# Properties predicted by machine learning for materials that may not exist

With ML-r2SCAN, we obtain for Y7Ge2Te2 (C2/m) an elastic shear modulus of 35.3 GPa. With ML-r2SCAN+rVV10, we obtain for MnCd4In8Sn3As16 (#119) an elastic shear modulus of 22.9 GPa. With ML-r2SCAN+rVV10, we obtain for ZrMo2N4 (#58) an elastic shear modulus of 165 GPa. With ML-r2SCAN, we obtain for K4Pd3S2 (P-3m1) an elastic shear modulus of 13.5 GPa. Calculations on SnSc2TeSe2 (#36) with ML-r2SCAN+rVV10 yield an elastic shear modulus of 23.6 GPa. Calculations on Ba2MnPuO6 (#225) with ML-r2SCAN+U yield an elastic shear modulus of 72 GPa. Calculations on MgGe4Pt6 (#160) with ML-r2SCAN yield an elastic shear modulus of 41.5 GPa. With ML-r2SCAN, we obtain for ordered Ba0.5Sr0.5Ni2Si (#187) an elastic shear modulus of 34.2 GPa. With ML-r2SCAN, we obtain for Nb3Co3B2SbC3 (#164) an elastic shear modulus of 101 GPa. Calculations on GdB3O6 (C2/m) with ML-r2SCAN yield an elastic shear modulus of 47.6 GPa. Calculations on Ca2La2NpCu2Se2S6 (#87) with ML-r2SCAN+rVV10 yield an elastic shear modulus of 30.4 GPa. Calculations on FeC4N2H4Cl3 (C2/c) with ML-r2SCAN+rVV10 yield an elastic shear modulus of 8.8 GPa. Calculations on LuSnRh3C2 (#107) with ML-r2SCAN yield an elastic shear modulus of 67 GPa. Calculations on Pb2CrOsO6 (#148) with ML-r2SCAN+U yield an elastic shear modulus of 74 GPa. With ML-r2SCAN+U, we obtain for Co3Pt3Se2S4 (I4122) an elastic shear modulus of 35.0 GPa. Calculations on SnHg14Ge7Bi31 (#166) with ML-r2SCAN+rVV10 yield an elastic shear modulus of 13.4 GPa.